N10Si7Sr [Cmmm] by ML-r2SCAN → static permittivity 14.1
thallium aluminum oxide (TlAlO3) [Pm-3m] by ML-r2SCAN → static permittivity 38.7
Al3In3MgSe9Te [P1] by ML-r2SCAN and r2SCAN+rVV10 → static permittivity 9.2
cadmium silver scandium telluride (CdAgScTe3) [P2_1/m] by ML-r2SCAN and r2SCAN+rVV10 → static permittivity 18.0
gallium aluminum oxide (Ga2Al4O9) [P1] by ML-r2SCAN+U and HSE06 → static permittivity 10.3
SnPr2S4 [I-42d] by ML-r2SCAN+rVV10 → static permittivity 40.1
LiIn6Ge2Bi3S18 [P-1] by ML-HSEsol → static permittivity 24.7
hafnium titanium sulfide (HfTiS4) [P2/c] by ML-r2SCAN → static permittivity 64.4
Ag2AsHgP [P-1] by ML-r2SCAN+rVV10 → static permittivity 20.0
AsS6Sc3 [P2_1/m] by ML-r2SCAN → static permittivity 29.7
AlB6Ba6O18Sc [R-3] by ML-r2SCAN → static permittivity 11.1
rubidium barium tin selenide (Rb2BaSnSe4) [I-42m] by ML-r2SCAN → static permittivity 9.5
AsCu3S8Sb [P2_1/c] by ML-r2SCAN and HSE06 → static permittivity 10.0
silver protactinium fluoride (AgPaF6) [P-31c] by ML-r2SCAN → static permittivity 7.1
holmium sulfide (Ho2S3) [Pnma] by ML-HSEsol → static permittivity 17.2
strontium copper neodymium oxide (Sr3CuNdO6) [Pmn2_1] by ML-r2SCAN → static permittivity 15.0
Cd2TiTaO6 [P21/m] by ML-r2SCAN+U and HSE06 → static permittivity 47.3
RaBi2O4 [C2/c] by ML-r2SCANh → static permittivity 14.7
NiCo2(PO4)2 [P-1] by ML-r2SCAN+U and HSE06 → static permittivity 6.9
strontium calcium tungsten fluoride (SrCaW2F12) [R-3] by ML-r2SCAN+U and HSE06 → static permittivity 5.62
O11Si4Y2 [C2] by ML-r2SCAN → static permittivity 7.7
AsCsO7P2 [C2] by ML-r2SCAN → static permittivity 8.6
barium tin sulfide (BaSnS2) [P2_1] by ML-r2SCAN and r2SCAN+rVV10 → static permittivity 16.4
K4Se4Si [P4_2/nmc] by ML-r2SCAN and r2SCAN+rVV10 → static permittivity 6.48
vanadium fluoride (VF2) [R-3m] by ML-r2SCAN+U and HSE06 → static permittivity 4.18
BaMo2O7 [P21/c] by ML-r2SCAN → static permittivity 12.7
Cu(C4H4N8)(SCN)2·2H2O [P-1] by ML-r2SCAN and r2SCAN+rVV10 → static permittivity 4.87
BBe2F2KO3 [R32] by ML-r2SCAN → static permittivity 4.75
copper lithium indium oxide (CuLi30InO32) [P4/mmm] by ML-r2SCAN → static permittivity 11.4
manganese vanadium oxide (MnV2O5) [Cmcm] by ML-r2SCAN → static permittivity 19.7
Cs2KLuGa3F15 [R-3m] by ML-r2SCAN → static permittivity 7.0
B10Ca2Ge5O30Sr3 [R-3] by ML-r2SCAN → static permittivity 9.2